These calculated values have been blurred a little, so none is exact.

The migration barrier for 3D percolation obtained with approximate DFT (r2SCAN) for vacancy-assisted diffusion of substitutional As on Ge sites in germanium (Ge) (q=-2, unpaired electrons: 1) (remark: At the lowest form or the saddle a carrier is only weakly bound, and spreads over much of the supercell; The program warned of excitonic_instability at the lowest form or on the highest hop, so an electronic state may not be the lowest) is about 0.4 eV.
Approximate DFT (r2SCAN) migration barrier for 3D percolation for Hfᵢ diffusion in zinc selenide (ZnSe) (q=+2): 1.41 eV.
Result for Auᵢ diffusion in orthorhombic yttrium fluoride (q=-1), approximate hybrid DFT (HSE06) level, migration barrier for 3D percolation: about 1.0 eV.
Approximate hybrid DFT (HSE06) | vacancy-assisted diffusion of substitutional Sn on Ge sites in germanium (Ge) (q=-1, unpaired electrons: 1) (remark: At the lowest form or the saddle a carrier is only weakly bound, and spreads over much of the supercell; The program warned of excitonic_instability at the lowest form or on the highest hop, so an electronic state may not be the lowest) | migration barrier for 3D percolation | 1.7 eV
We consider Kᵢ diffusion in anatase titanium dioxide (q=+1), for which the approximate DFT (r2SCAN) migration barrier for 3D percolation is about 0.28 eV.
Estimated ΔEm ([0 0 1] direction) for Ni migration by the interstitial mechanism in Si2N2O (Cmc21, orthorhombic, charge +1, unpaired electrons: 1) (approximate DFT (r2SCAN)): 0.31 eV.
The table lists the approximate DFT (r2SCAN) ΔEm ([1 0 1] direction) for Zrᵢ diffusion in monoclinic hafnium oxide (q=+2) as about 2.5 eV.
Next is vacancy-assisted diffusion of substitutional Ga on Zr sites in rock-salt zirconium nitride (remark: The lowest form has the vacancy as far from the guest as the definition allows, so they may repel, and be kept together only by the definition), where approximate DFT (r2SCAN) puts the migration barrier for 3D percolation at about 3.64 eV.
The approximate hybrid DFT (HSE06) data give the migration barrier for 3D percolation for N migration by the interstitial mechanism in LiTaO3 (R3c, rhombohedral, charge -3) as 1.68 eV.
At the approximate hybrid DFT (HSE06) level, the migration barrier for 3D percolation for Be migration by the vacancy mechanism in GaSb (F-43m, zinc-blende, on Ga's site, paired with a vacancy of Ga, charge -4) (remark: The guest and the vacancy have formal charges of one sign, so they may repel, and be kept together only by the definition) is about 1.9 eV.
Entry for Fᵢ diffusion in monoclinic hafnium oxide (q=+1) (remark: The r2SCAN search in 96 sites also met a path whose top is at only about 1.8 eV; At the highest saddle the closed shell isn't the lowest electronic state; If the spin changes on the way, to 2 unpaired electrons, the barrier in r2SCAN could be as low as 1.86 eV; If the spin changes on the way, to 2 unpaired electrons, the barrier in HSE06 could be as low as 2.31 eV): approximate hybrid DFT (HSE06) migration energy barrier Em parallel to the (1 0 0) plane = about 2.89 eV.
For Zn migration by the vacancy mechanism in TaN (P-6m2, WC-type, on Ta's site, paired with a vacancy of Ta), the migration energy barrier Em parallel to the (0 0 1) plane at the approximate DFT (r2SCAN) level of theory is 3.06 eV.
Next is Crᵢ diffusion in zircon-type ZrSiO₄ (q=+3, unpaired electrons: 3), where approximate hybrid DFT (HSE06) puts the ΔEm ([0 0 1] direction) at 1.2 eV.
The value we adopt for the approximate DFT (r2SCAN) migration barrier for 3D percolation of Sbᵢ diffusion in fluorite-type calcium fluoride (q=+3) (remark: 4 of the search's elastic bands or relaxations gave no result, which could hide a lower path; r2SCAN's barrier changed by -0.60 eV from the smaller supercell to the larger, so it may not be converged in the cell's size) is about 2.30 eV.
Method: approximate DFT (r2SCAN); property: ΔEm ([0 0 1] direction); structure: Wᵢ diffusion in zircon-type hafnium silicate (q=+6); value: 0.9 eV.
Next is Gaᵢ diffusion in hexagonal lanthanum oxide (q=+1), where approximate DFT (r2SCAN) puts the migration energy barrier Em parallel to the (0 0 1) plane at about 1.52 eV.
We consider Coᵢ diffusion in corundum alumina (q=+3) (remark: At the highest saddle the closed shell isn't the lowest electronic state; If the spin changes on the way, to 4 unpaired electrons, the barrier in r2SCAN in the smaller cell could be as low as 4.15 eV; If the spin changes on the way, to 2 unpaired electrons, the barrier in r2SCAN could be as low as 3.87 eV; If the spin changes on the way, to 2 unpaired electrons, the barrier in HSE06 could be as low as 3.60 eV), for which the approximate DFT (r2SCAN) ΔEm ([0 0 1] direction) is 4.4 eV.
